Estimated by a model fitted to DFT

With estimated HSE06, we obtain for a complex of substitutional K on the Si site and substitutional Ge on the Hf site at nearest-neighbour separation in HfSiO4 in I41/amd (remark: shallow levels aren't counted) a location of ε(+1/0) above the valence band edge of 1.4 eV. Calculations on the Hf_Si substitutional defect with the Lu_Si substitutional defect as its nearest neighbour in α-quartz SiO2 with ML-estimated HSE06 (remark: shallow levels aren't counted) yield a position of the +1/0 level above the VBM of 1.01 eV.